Machine-learning estimates, not calculations

1. CaAg(111)/hexagonal Co(0001) stack: ML-r2SCAN+rVV10 work of separation 2.4 J/m²
2. Nb6C5(021)/Mo(110) stack: ML-r2SCAN+rVV10 work of separation 3.9 J/m²